Estimates for ideal, clean interfaces

When La(001) on HfSi(210) (FeB structure) is calculated with ML-estimated r²SCAN+rVV10 (remark: this method has passed no lab check, and failed one on pairs that react), the ideal work of separation (W_sep) is 2.4 J/m2.